Estimates for ideal, clean interfaces

RuAl(110) on ZrSi(210) (FeB structure) was studied in surrogate r2SCAN+rVV10 (remark: this method has passed no lab check, and failed one on pairs that react), where its interfacial cleavage energy equals 3.67 J/m².
Within surrogate r2SCAN+rVV10, a Cmcm TlI(010)/Pnma Ca$_{2}$GeO$_{4}$(010) stack is found to have a work of separation (WoS) of 0.61 J/m².
Within surrogate r2SCAN+rVV10, a P6$_{3}$/mcm Hf$_{5}$Ge$_{3}$(0001)/R-3c FeBO$_{3}$(0001) stack (remark: this method failed a lab check: work of separation) is found to have a work of separation (WoS) of 2.82 J/m².
CuPd(110) in contact with Bi$_{2}$O$_{3}$(010) (bismite type) was studied in surrogate r2SCAN+rVV10 (remark: this method failed a lab check: a work of adhesion's change between two substrates), where its interfacial cleavage energy equals 0.91 J/m².
a Fd-3m LuRh$_{2}$(110)/I-43d Bi$_{4}$Si$_{3}$O$_{12}$(110) stack was studied in surrogate r2SCAN+rVV10 (remark: this method failed a lab check: work of separation), where its work of separation (WoS) equals 2.16 J/m².
Within surrogate r2SCAN+rVV10, a P-3m1 Sc$_{2}$C(0001)/R-3m PtCoO$_{2}$(0001) stack is found to have a work of separation (WoS) of 6.5 J/m².
an Im-3m Mo(111)/Pm-3m LaPb$_{3}$(111) stack was studied in surrogate r2SCAN+rVV10, where its work of separation (WoS) equals 2.38 J/m².
P63/mmc Tl(0001) on Cmcm Pd3S(001) was studied in surrogate r2SCAN+rVV10, where its work of separation (WoS) equals 2.12 J/m².
Within surrogate r2SCAN+rVV10, a Fm-3m K$_{2}$Se(110)/P6$_{3}$mc CdSe(11-20) stack is found to have a work of separation (WoS) of 0.46 J/m².
Within surrogate r2SCAN+rVV10, a Pm-3m Ti$_{3}$AlC(100)/Pnma Ru$_{2}$Si(001) stack is found to have a work of separation (WoS) of 3.9 J/m².
Within surrogate r2SCAN+rVV10, Pmc21 ScAlN2(010) [wurtzite (10-10)] on R-3c TeO3(0001) is found to have a work of separation (WoS) of 3.27 J/m².
Al$_{3}$Sc(111) in contact with CoSi$_{2}$(110) (fluorite type) was studied in surrogate r2SCAN+rVV10 (remark: this method has passed no lab check, and failed one on pairs that react), where its interfacial cleavage energy equals 2.78 J/m².
Within surrogate r2SCAN+rVV10, an I4/mmm Pt$_{2}$Si(100)/Pnma GdScO$_{3}$(001) stack (remark: this method failed a lab check: work of separation) is found to have a work of separation (WoS) of 1.89 J/m².
a P4/mmm CuAu(101)/R-3 SbI$_{3}$(0001) stack was studied in surrogate r2SCAN+rVV10 (remark: this method failed a lab check: work of separation), where its work of separation (WoS) equals 0.59 J/m².
Within surrogate r2SCAN+rVV10, a Fm-3m Cu(100)/Fm-3m ScB$_{12}$(100) stack is found to have a work of separation (WoS) of 3.29 J/m².
a Fd-3m HfMo$_{2}$(100)/Pm-3m NdZn(100) stack was studied in surrogate r2SCAN+rVV10, where its work of separation (WoS) equals 3.93 J/m².